Surrogate-model predictions

{"formula": "tetragonal MoO₂ (101)/cubic ScPd₃ (110)", "xc": "surrogate r2SCAN+rVV10", "separation work [J/m^2]": 2.55}
{"formula": "trigonal BaMg₂Sb₂ (0001)/orthorhombic ZnSiN₂ (100)", "xc": "surrogate r2SCAN+rVV10", "separation work [J/m^2]": 1.44}
{"formula": "Fm-3m Cu(111) on P63/mmc Ti2AlN(10-10)", "xc": "surrogate r2SCAN+rVV10", "separation work [J/m^2]": 2.12}
{"formula": "orthorhombic SrSn (010)/hexagonal MgB₂ (10-11)", "xc": "surrogate r2SCAN+rVV10", "separation work [J/m^2]": 1}
{"formula": "rhombohedral RbYS₂ (10-14)/tetragonal Cu₂HgSiTe₄ (110)", "xc": "surrogate r2SCAN+rVV10", "separation work [J/m^2]": 0.5}
{"formula": "V(110) on ZrSiO4(101) (zircon structure)", "xc": "surrogate r2SCAN+rVV10", "remark": "this method failed a lab check: a work of adhesion's change between two substrates", "ideal work of separation (W_sep) [J/m^2]": 1.97}
{"formula": "trigonal Nd₂O₂Se (01-11)/tetragonal BiOI (001)", "xc": "surrogate r2SCAN+rVV10", "separation work [J/m^2]": 0.42}
{"formula": "P4/mmm FePd(001) on Fddd SrN6(001)", "xc": "surrogate r2SCAN+rVV10", "remark": "this method failed a lab check: work of separation", "separation work [J/m^2]": 1.98}
{"formula": "trigonal Ta₂C (10-10)/trigonal SrMg₂Bi₂ (10-11)", "xc": "surrogate r2SCAN+rVV10", "remark": "this method failed a lab check: work of separation", "separation work [J/m^2]": 2.13}
{"formula": "tetragonal NbPd₃ (001)/hexagonal Pt₂Si₃ (0001)", "xc": "surrogate r2SCAN+rVV10", "separation work [J/m^2]": 3.73}
{"formula": "L12 CuAu₃ (100)/fcc Al (100)", "xc": "surrogate r2SCAN+rVV10", "separation work [J/m^2]": 3.46}
{"formula": "cubic YPd₃ (111)/cubic CoSi₂ (111)", "xc": "surrogate r2SCAN+rVV10", "separation work [J/m^2]": 3.11}